At the ML-DFT-r2SCAN level, CaRhIrP2 (space group P3221) shows an abs(d_h) of 0.11 pC/N.
At the ML-r2SCAN and HSE06 level, BaCrTeO₆ (space group C2) shows an abs(d_h) of 1.69 pC/N.